Estimated by a model fitted to DFT

P63/mmc Zr2InN(0001) on P6222 NbGe2(10-10) | ML-predicted r²SCAN+rVV10 | work of interfacial separation: 3.5 J/m^2
Pm-3m Ni3Si(110) on Im-3m W(110) | ML-predicted r²SCAN+rVV10 | work of interfacial separation: 5.2 J/m^2
film of orthorhombic ZrSi(010) on cubic Cu3TaS4(100) | ML-predicted r²SCAN+rVV10 (remark: this method failed a lab check: work of separation) | work of interfacial separation: 1.26 J/m^2
film of tetragonal RuO2(101) on tetragonal Bi2O2Se(112) | ML-predicted r²SCAN+rVV10 (remark: this method failed a lab check: work of separation) | work of interfacial separation: 0.66 J/m^2
W(110) in contact with ruthenium diboride-structured OsB2(110) | ML-predicted r²SCAN+rVV10 (remark: this method has passed no lab check, and failed one on pairs that react) | work of separation (WoS): 5.23 J/m^2
Fm-3m Cu(100) on Pm-3m MgAu(111) | ML-predicted r²SCAN+rVV10 | work of interfacial separation: 2.49 J/m^2
Pnma TlAgTe(001) on P21/m TiS3(001) | ML-predicted r²SCAN+rVV10 | work of interfacial separation: 0.28 J/m^2
film of orthorhombic SrRuO3(010) on tetragonal In(001) | ML-predicted r²SCAN+rVV10 | work of interfacial separation: 1.43 J/m^2